Surrogate-model predictions

SiO2(101) [P4_12_12]/GaSe(0001) [P-6m2] interface; ML-predicted r2SCAN+rVV10; work per unit area to separate the interface into two free surfaces 0.71 J m-2
tetragonal ZrSiS(001)/cubic FeNi3(100) interface; ML-predicted r2SCAN+rVV10; work per unit area to separate the interface into two free surfaces 2.57 J m-2
R-3m Sr2NBr(10-14) on Pm-3m TlBr(110); ML-predicted r2SCAN+rVV10; work per unit area to separate the interface into two free surfaces 0.66 J m-2
P-43m Cu3TaTe4(110) on Cmc21 BaZnF4(010); ML-predicted r2SCAN+rVV10; work per unit area to separate the interface into two free surfaces 0.39 J m-2
Fm-3m Rb2PtCl6(110) on P42/mnm RuIn3(101); ML-predicted r2SCAN+rVV10; work per unit area to separate the interface into two free surfaces 1.1 J m-2
orthorhombic RbO(011)/orthorhombic Na2PtO2(001) interface; ML-predicted r2SCAN+rVV10; work per unit area to separate the interface into two free surfaces 0.63 J m-2
tetragonal Pd4Se(001)/cubic Mo(100) interface; ML-predicted r2SCAN+rVV10; work per unit area to separate the interface into two free surfaces 4.75 J m-2
cubic MgPd(110)/orthorhombic CrB4(100) interface; ML-predicted r2SCAN+rVV10; work per unit area to separate the interface into two free surfaces 3.05 J m-2
cubic MgAu(111)/hexagonal YSi2(11-20) interface; ML-predicted r2SCAN+rVV10; work per unit area to separate the interface into two free surfaces 1.74 J m-2
Fm-3m Li2S(110) on R-3m KYS2(10-14); ML-predicted r2SCAN+rVV10; work per unit area to separate the interface into two free surfaces 0.75 J m-2
tetragonal MoO2(001)/trigonal HfTe2(0001) interface; ML-predicted r2SCAN+rVV10; work per unit area to separate the interface into two free surfaces 0.76 J m-2
tetragonal CrO2(101)/orthorhombic Ni3B(010) interface; ML-predicted r2SCAN+rVV10; work per unit area to separate the interface into two free surfaces 3.36 J m-2
F-43m BP(100) on Fm-3m LiCl(100); ML-predicted r2SCAN+rVV10; work per unit area to separate the interface into two free surfaces 0.13 J m-2
Pnma Cr3C(010) on I4/mmm In(101); ML-predicted r2SCAN+rVV10; work per unit area to separate the interface into two free surfaces 3.25 J m-2
orthorhombic WP2(021)/hexagonal TaGe2(10-11) interface; ML-predicted r2SCAN+rVV10; work per unit area to separate the interface into two free surfaces 2.06 J m-2
cubic ZrIr3(100)/cubic MgIn2S4(100) interface; ML-predicted r2SCAN+rVV10 (remark: this method failed a lab check: work of separation); work per unit area to separate the interface into two free surfaces 2.52 J m-2